Machine-learning estimates, not calculations

Calculations on RuAl (110) on a TiO2 (110) (brookite type) substrate with estimated r2SCAN+rVV10 (remark: this method failed a lab check: a work of adhesion's change between two substrates) yield a work of separation of 1.26 J m⁻².

With estimated r2SCAN+rVV10, we obtain for I4/m Ti5Te4 (110) covered by R-3m Bi3Se4 (0001) a work of separation of 0.67 J m⁻².

Calculations on Pm-3m CsBr (110) covered by R-3m Sr2NI (10-14) with estimated r2SCAN+rVV10 yield a work of separation of 0.34 J m⁻².

With estimated r2SCAN+rVV10, we obtain for Cu3Au(111) on BeAl2O4(100) (olivine structure) (remark: this method failed a lab check: a work of adhesion's change between two substrates) a work of separation of 1.53 J m⁻².

Calculations on P-6m2 GaSe (0001) covered by Fd-3m Si (100) with estimated r2SCAN+rVV10 yield a work of separation of 0.3 J m⁻².

Calculations on P63/mmc Ti(10-10) on Pm-3m NdHg(110) with estimated r2SCAN+rVV10 yield a work of separation of 2.83 J m⁻².

With estimated r2SCAN+rVV10, we obtain for P6/mmm SrPd5(10-10) on C2/m Y2Si2O7(010) (remark: this method failed a lab check: work of separation) a work of separation of 1.19 J m⁻².

With estimated r2SCAN+rVV10, we obtain for Fm-3m KCl (100) covered by Pnma CuSbS2 (001) a work of separation of 0.23 J m⁻².

Calculations on P42/mnm MoO2(100) on Pm-3m LaMg(100) with estimated r2SCAN+rVV10 yield a work of separation of 2.95 J m⁻².

Calculations on Cmcm ZrSi2 (021) covered by P63/mmc MnBi (10-10) with estimated r2SCAN+rVV10 yield a work of separation of 1.37 J m⁻².

Calculations on P42/mnm TiO2 (100) covered by P4/nmm AcOCl (001) with estimated r2SCAN+rVV10 yield a work of separation of 0.54 J m⁻².

Calculations on Fm-3m Pt (111) covered by C2/m NbTe2 (20-1) with estimated r2SCAN+rVV10 yield a work of separation of 1.64 J m⁻².